We used a machine-learned model to estimate what the named method would give for every value below; these are not calculations or measurements. Some random noise has been added.

Property: pair binding strength (energy by which the neutral pair lies below its separate neutral constituents); system: a defect pair in SiGe, ordered as zinc blende (the real alloy is random) with a single Na atom replacing Ge next to a single Fe atom replacing Si; estimated HSE06 value: 1.7 eV.
The estimated HSE06 interstitial-to-cluster binding energy for Hf at an interstitial site trapped by a cluster of four C substituted next to a vacancy in germanium (remark: all defects neutral) is 6.3 eV.
Within the estimated r2SCAN approximation, the relaxed separation work for the interface between Hf(0001) and polar orthorhombic hafnia-type ZrO2(210) containing P at 13.8 atoms per nm² (remark: not checked against measurements) takes the value 0.3 J/m².
With exchange and correlation described by estimated r2SCAN, the segregation energy (best interface site versus semiconductor bulk, negative values favour pile-up) for Sn at a site normally held by Si at the interface between Mo3Si (A15) and SiGe(110) (remark: an idealized interface) is -0.2 eV.
Estimated r2SCAN predicts the work of separation (relaxed, with the impurity staying on whichever surface gives the lower energy) for Li(110) in contact with Mo2C(111) (ζ-Fe2N structure) across an interface containing 4.1 H atoms per square nanometre (remark: not checked against measurements) to be about 2.4 J/m².
Checked the estimated r2SCAN segregation energy per dopant atom for substitutional Ge on the Si site where Pd5B2 meets Si(111) (remark: an idealized interface) and got 0.13 eV.
Within the estimated HSE06 approximation, the complex binding energy (sum of the two neutral formation energies minus that of the neutral pair) for a defect pair in SiGe with the Co_Si substitutional defect next to the Ca-on-Si substitution takes the value 0.6 eV.
Applied to the RhSn/Si(111) interface with the Fe interstitial (remark: an idealized interface), estimated r2SCAN gives the dopant segregation energy as about -2.73 eV.
In estimated HSE06, the complex binding energy (sum of the two neutral formation energies minus that of the neutral pair) associated with SiGe, ordered as zinc blende (the real alloy is random) with Ga at a site normally held by Si sitting right next to an extra C atom between lattice sites is 0.7 eV.
The estimated r2SCAN prediction for the best-site segregation energy (interface minus semiconductor interior) of an interstitial Mn atom at the plane of contact between Zr5Ge3 and SiGe(001) (remark: an idealized interface) is -2.82 eV.
Estimated r2SCAN bulk-to-interface segregation energy for an interstitial B atom where Ga meets Si(001) (remark: an idealized interface): -3.4 eV.
The estimated r2SCAN data give the separation energy per unit area (after relaxation, impurity kept on the side that minimizes the energy) for an interface holding 7.4 atoms of Al per square nanometre between Cu3Au(111) and Ni2Si(101) (Co2Si structure) (remark: not checked against measurements) as 2.6 J/m2.
Estimated HSE06 puts the neutral-pair binding energy (positive when the pair is more stable than its separate neutral parts) for a complex of the Al_i defect and the Hf_i defect at nearest-neighbour separation in Si (Fd-3m) at 1.06 eV.
